Machine-learning estimates, not calculations

Crystal	Symmetry	System	Method	Remark	Result
ordered ferroelectric Hf0.5Zr0.5O2	Pc, no. 7	interstitial chromium (Cr_i) diffusion, doubly positive	estimated HSE06	-	migration barrier 2.29 eV
ferroelectric orthorhombic hafnium(IV) oxide	-	substitutional calcium on the hafnium site complexed with substitutional fluorine on the oxygen site (Ca_Hf–F_O)	estimated HSE06	-	complex binding energy (positive means attraction) for Ca_Hf[-2] + F_O[-1] -> (Ca_Hf–F_O)[-3] 0.32 eV
monoclinic gallium sesquioxide	-	interstitial lithium complexed with interstitial lithium (Li_i–Li_i)	estimated HSE06	-	complex binding energy (positive means attraction) for Li_i[+1] + Li_i[+1] -> (Li_i–Li_i)[+2] -0.19 eV
zinc-blende carborundum	-	substitutional chlorine on the carbon site complexed with substitutional indium on the silicon site (Cl_C–In_Si)	surrogate HSE06	shallow levels aren't counted	(+1/0) defect level above the top of the valence band 2.05 eV